Estimates, from a fitted model

# ML-estimated volume per atom [Å³/atom]; ML-estimated coefficient of thermal conductivity [W/(m K)]; ML-estimated bulk modulus [GPa]; ML-estimated formation enthalpy [eV/atom]
Ag3O8P2Tb | 13.0 1.06 90 -2.16
ErPt2Hf | 19.2 18.1 151 -1.17
Ag10H7SI | 14.5 1.61 49.3 0.05
GeO4Pr2Se | 16.2 2.03 105 -2.89
Ca0.86Sr0.14TiGeO5 | 12.2 2.74 112 -2.89
HfRh3Si2 | 14.3 11.4 219 -1.00
Ba2O8Pb4Y | 18.9 1.06 55 -2.12
Yb6S8O49 [P-1] | 16.3 2.42 20.6 -1.56